Surrogate-model predictions for known or invented materials (not simulated directly):

According to ML-r²SCAN+rVV10 with HSE06 band edges, an Os(0001)/B-type pentoxide-structured Ta2O5(111) stack has an electron barrier of 1.37 eV.

According to ML-r²SCAN+rVV10 with HSE06 band edges, a CuZn(110)/orthorhombic perovskite-structured LaScO3(010) stack has an electron barrier of 3.01 eV.